ML-r2SCAN+U predicts that zirconium monoxide (ZrO) (space group Fm3̄m) has a universal elastic anisotropy index of 2.67.
ML-r²SCAN predicts that Sr₃Mo₂O₉ (space group R3̄c) has an absolute infrared intensity of the most intense band of 2988 km/mol.
ML-r2SCAN+rVV10 gives Ca₂GeAsN (space group P2₁/m) a resistivity–mean free path product (ρλ) of 47.8 ×10⁻¹⁶ Ω m².
ML-r²SCAN predicts that TiO(SeO₄) (space group P1̄) has a real part of the refractive index of 2.01.
ML-r²SCAN predicts that CeFeSi₂ (space group Cmcm) has a ρ × λ (best axis) of 28.2 ×10⁻¹⁶ Ω m².
ML-r²SCAN gives ThPF (space group R3̄m) an atomization energy per atom of 6.28 eV atom⁻¹.
ML-r2SCAN+rVV10 gives Tl₆SeCl₄ (space group P4/mnc) a spin-orbit-corrected cohesive energy E_coh of 2.61 eV atom⁻¹.
ML-r²SCAN predicts that Sr₃Mg₇Pt₄ (space group C2/m) has a minimum plasma frequency of 3.11 eV.